Within ML-r2SCAN with HSE06's shift, amorphous Ta12Sb25Se63 (at.%) (remark: a learned potential made the glass; this method failed a lab check) is found to have an estimated Tauc gap of 1.40 eV.
Within ML-r2SCAN with HSE06's shift, amorphous Ga15In12Te73 (at.%) (remark: a learned potential made the glass; this method failed a lab check) is found to have an estimated Tauc gap of 0.71 eV.
amorphous B2O3–GeO2–MgO (26.6 mol% B2O3, 38 mol% GeO2, 35.4 mol% MgO) was studied in ML-r2SCAN with HSE06's shift (remark: a learned potential made the glass; this method failed a lab check), where its estimated Tauc gap equals 5.13 eV.
Within ML-r2SCAN with HSE06's shift, amorphous S43Ge11Se46 (remark: a learned potential made the glass; this method failed a lab check) is found to have an estimated Tauc gap of 1.91 eV.
Within ML-r2SCAN with HSE06's shift, a-Si0.5Al0.28Zr0.22O1.645N0.143 (remark: a learned potential made the glass; this method failed a lab check) is found to have an estimated Tauc gap of 5.00 eV.
Within ML-r2SCAN with HSE06's shift, amorphous Si71Ir20Ca9 oxynitride with 16% N (remark: a learned potential made the glass; this method failed a lab check) is found to have an estimated Tauc gap of 4.43 eV.
amorphous Ge4Si48O48 (at.%) was studied in ML-r2SCAN with HSE06's shift (remark: a learned potential made the glass; this method failed a lab check), where its estimated Tauc gap equals 3.79 eV.
Within ML-r2SCAN with HSE06's shift, amorphous MgO–SiO2–ZrO2 (39 mol% MgO, 38 mol% SiO2, 23 mol% ZrO2) (remark: a learned potential made the glass; this method failed a lab check) is found to have an estimated Tauc gap of 5.70 eV.
amorphous ZnO–Nb2O5–Ta2O5 (65.8 mol% ZnO, 17.4 mol% Nb2O5, 16.8 mol% Ta2O5) was studied in ML-r2SCAN with HSE06's shift (remark: a learned potential made the glass; this method failed a lab check), where its estimated Tauc gap equals 4.31 eV.
amorphous Sn66Pb34 oxide was studied in ML-r2SCAN with HSE06's shift (remark: a learned potential made the glass; this method failed a lab check), where its estimated Tauc gap equals 2.60 eV.
amorphous Sn6Ge38Te56 (at.%) was studied in ML-r2SCAN with HSE06's shift (remark: a learned potential made the glass; this method failed a lab check), where its estimated Tauc gap equals 0.32 eV.
Within ML-r2SCAN with HSE06's shift, amorphous Ga35S65 (at.%) (remark: a learned potential made the glass; this method failed a lab check) is found to have an estimated Tauc gap of 2.53 eV.
Within ML-r2SCAN with HSE06's shift, amorphous As14Se50Te28S8 (remark: a learned potential made the glass; this method failed a lab check) is found to have an estimated Tauc gap of 0.98 eV.
amorphous Sn76Si14Zn10 oxide was studied in ML-r2SCAN with HSE06's shift (remark: a learned potential made the glass; this method failed a lab check), where its estimated Tauc gap equals 2.49 eV.
Within ML-r2SCAN with HSE06's shift, amorphous HfO2–Ta2O5–ZrO2 (63.6 mol% HfO2, 13.6 mol% Ta2O5, 22.7 mol% ZrO2) (remark: a learned potential made the glass; this method failed a lab check) is found to have an estimated Tauc gap of 4.94 eV.
amorphous Sb21Si18Se61 was studied in ML-r2SCAN with HSE06's shift (remark: a learned potential made the glass; this method failed a lab check), where its estimated Tauc gap equals 1.75 eV.
amorphous Ta66Mo20In10Ga4 oxide was studied in ML-r2SCAN with HSE06's shift (remark: a learned potential made the glass; this method failed a lab check), where its estimated Tauc gap equals 4.17 eV.
Within ML-r2SCAN with HSE06's shift, amorphous SiO2–Ta2O5–MgO (59.1 mol% SiO2, 25.8 mol% Ta2O5, 15.1 mol% MgO) (remark: a learned potential made the glass; this method failed a lab check) is found to have an estimated Tauc gap of 5.07 eV.
Within ML-r2SCAN with HSE06's shift, amorphous Al59Ta17S17Nb7 oxide (remark: a learned potential made the glass; this method failed a lab check) is found to have an estimated Tauc gap of 4.70 eV.
amorphous Ge28Te50Se6S16 (at.%) was studied in ML-r2SCAN with HSE06's shift (remark: a learned potential made the glass; this method failed a lab check), where its estimated Tauc gap equals 0.76 eV.
amorphous Hf82Te18 oxide was studied in ML-r2SCAN with HSE06's shift (remark: a learned potential made the glass; this method failed a lab check), where its estimated Tauc gap equals 4.31 eV.
Within ML-r2SCAN with HSE06's shift, amorphous Ge5Sb46Te34Se15 (at.%) (remark: a learned potential made the glass; this method failed a lab check) is found to have an estimated Tauc gap of 0.58 eV.
amorphous Al64Ba17Se19 (at.%) was studied in ML-r2SCAN with HSE06's shift (remark: a learned potential made the glass; this method failed a lab check), where its estimated Tauc gap equals 2.05 eV.
amorphous W48B39P13 oxide was studied in ML-r2SCAN with HSE06's shift (remark: a learned potential made the glass; this method failed a lab check), where its estimated Tauc gap equals 4.21 eV.
Within ML-r2SCAN with HSE06's shift, amorphous TiO2–Lu2O3–ZrO2–Al2O3 (57.7 mol% TiO2, 21.2 mol% Lu2O3, 14.1 mol% ZrO2, 7.1 mol% Al2O3) (remark: a learned potential made the glass; this method failed a lab check) is found to have an estimated Tauc gap of 4.32 eV.
Within ML-r2SCAN with HSE06's shift, amorphous Sc65Si32Ca3 oxide (remark: a learned potential made the glass; this method failed a lab check) is found to have an estimated Tauc gap of 5.79 eV.
Within ML-r2SCAN with HSE06's shift, amorphous Ta2O5–TeO2–SnO2 (41.8 mol% Ta2O5, 48.2 mol% TeO2, 9.9 mol% SnO2) (remark: a learned potential made the glass; this method failed a lab check) is found to have an estimated Tauc gap of 4.10 eV.
Within ML-r2SCAN with HSE06's shift, amorphous Ge4Sb16Se62S18 (at.%) (remark: a learned potential made the glass; this method failed a lab check) is found to have an estimated Tauc gap of 1.43 eV.
Within ML-r2SCAN with HSE06's shift, amorphous Si56O44 oxynitride with 33% N (remark: a learned potential made the glass; this method failed a lab check) is found to have an estimated Tauc gap of 5.34 eV.
Within ML-r2SCAN with HSE06's shift, amorphous In13Sb22Se65 (at.%) (remark: a learned potential made the glass; this method failed a lab check) is found to have an estimated Tauc gap of 1.33 eV.
Within ML-r2SCAN with HSE06's shift, amorphous SiO2–MgO–Y2O3–ZrO2 (67 mol% SiO2, 20.2 mol% MgO, 6.4 mol% Y2O3, 6.4 mol% ZrO2) (remark: a learned potential made the glass; this method failed a lab check) is found to have an estimated Tauc gap of 6.05 eV.
Within ML-r2SCAN with HSE06's shift, amorphous Ba41Ta34Ge16Al9 oxide (remark: a learned potential made the glass; this method failed a lab check) is found to have an estimated Tauc gap of 5.27 eV.